Formula, Theory, Remark, Result
glassy MgSiTiOx (Mg:Si:Ti = 54:40:6), an ML model of a learned potential, -, density (d) 2.74 g/cm3
Pm-3m BaZrO3(100) on R-3c CaCO3(10-14), ML-r2SCAN+rVV10, this method failed a lab check, interfacial work of separation 1.11 J m-2